Estimated by a model fitted to DFT

We ran ML-estimated DFT-HSE06 on a Re_Al-Sn_Al pair in alpha-alumina in No. 167 (remark: shallow levels aren't counted) and found that its transition level above valence band (-1/-2) is 6.93 eV. We ran ML-predicted DFT-HSE06 on a Cd_Si-C_i pair in zircon (ZrSiO4) (remark: shallow levels aren't counted) and found that its transition level above valence band (-2/-4) is 5.58 eV. When a C_Ga-Ga_i pair in wurtzite gallium nitride is calculated with surrogate DFT-HSE06 (remark: shallow levels aren't counted), the transition level below conduction band (+4/+2) is 2.25 eV. We ran surrogate DFT-HSE06 on a Br_O-Sn_In pair in bixbyite indium oxide in No. 206 and found that its binding energy (positive if they attract) (Br_O(+1) + Sn_In(+1) → Br_O–Sn_In(+2)) is -0.59 eV. We ran estimated DFT-HSE06 on a V_P-V_P pair in zinc-blende gallium phosphide in No. 216 and found that its binding energy (positive if they attract) (between neutral defects) is 1.45 eV. When Be diffusing interstitially in zinc-blende ZnTe (neutral) is calculated with ML-DFT-r2SCAN, the migration barrier is 0.67 eV. We ran ML-estimated DFT-r2SCAN on As diffusing interstitially in wurtzite zinc oxide (+1 charge state) and found that its migration barrier is 1.02 eV. We ran surrogate DFT-HSE06 on a Re_Ga-V_As pair in zinc-blende gallium arsenide in No. 216 and found that its binding energy (positive if they attract) (between neutral defects) is 1.27 eV. We ran surrogate DFT-HSE06 on a F_O-Nb_Al pair in rhombohedral lanthanum aluminate and found that its binding energy (positive if they attract) (F_O(+1) + Nb_Al(+1) → F_O–Nb_Al(+2)) is -0.13 eV. We ran surrogate DFT-HSE06 on a V_Te-Fe_i pair in cubic cadmium telluride (remark: shallow levels aren't counted) and found that its transition level above valence band (+3/+2) is 0.19 eV. We ran surrogate DFT-HSE06 on As on S's site next to W on Zn's site in zinc-blende ZnS in F-43m and found that its binding energy (positive if they attract) (As_S(-1) + W_Zn(0) → As_S–W_Zn(-1)) is 0.46 eV. When an Ag_Si-Cu_i pair in diamond cubic silicon is calculated with estimated DFT-HSE06, the binding energy (positive if they attract) (between neutral defects) is 1.23 eV. When Ca on Si's site next to In on Si's site in beta-Si3N4 in P63/m is calculated with ML-estimated DFT-HSE06 (remark: shallow levels aren't counted), the transition level below conduction band (+1/0) is 5.55 eV. We ran surrogate DFT-HSE06 on a Ge_Al-Nb_Al pair in 2H-aluminum nitride and found that its binding energy (positive if they attract) (Ge_Al(-1) + Nb_Al(0) → Ge_Al–Nb_Al(-1)) is 1.03 eV. We ran estimated DFT-HSE06 on a B_Si-Na_Si pair in low quartz (silica) (remark: shallow levels aren't counted) and found that its transition level above valence band (0/-1) is 2.25 eV. We ran ML-estimated DFT-r2SCAN on Hf diffusing interstitially in bixbyite yttrium oxide (+2 charge state) and found that its migration barrier is 2.18 eV. When a Ba_Hf-C_O pair in ordered Hf0.5Zr0.5O2 in No. 7 (ordered alloy phase) is calculated with ML-DFT-HSE06, the binding energy (positive if they attract) (Ba_Hf(-2) + C_O(0) → Ba_Hf–C_O(-2)) is 0.93 eV. When a Mg_B-Na_B pair in cubic boron arsenide in No. 216 is calculated with estimated DFT-HSE06 (remark: shallow levels aren't counted), the transition level above valence band (+1/0) is 0.02 eV. When C on In's site next to Ta on In's site in zinc-blende InP in F-43m is calculated with ML-DFT-HSE06 (remark: shallow levels aren't counted), the transition level above valence band (+2/+1) is 0.73 eV. When Mg diffusing interstitially in polar orthorhombic hafnium oxide (neutral) is calculated with estimated DFT-HSE06, the migration barrier is 1.92 eV. When interstitial C next to interstitial C in hexagonal La2O3 in P-3m1 is calculated with ML-DFT-HSE06 (remark: shallow levels aren't counted), the transition level below conduction band (+6/+4) is 3.32 eV. When vacancy-mediated Cl diffusion on the O sublattice in wurtzite beryllium oxide (+3 charge state) is calculated with ML-DFT-HSE06, the migration barrier is 2.63 eV. We ran ML-estimated DFT-HSE06 on a Ga_Sc-Sn_Sc pair in cubic scandium oxide and found that its binding energy (positive if they attract) (Ga_Sc(0) + Sn_Sc(-1) → Ga_Sc–Sn_Sc(-1)) is 0.21 eV. We ran ML-estimated DFT-HSE06 on a Ge_Si-V_N pair in disilicon dinitride oxide in No. 36 and found that its binding energy (positive if they attract) (between neutral defects) is 1.33 eV.